A fitted model's guesses for materials that may not exist

tetragonal Ru5Ga4Ni (P4/mmm, No. 123) was studied in ML-r²SCAN, where its imaginary part of the interband dielectric function at 3 eV equals 13.4.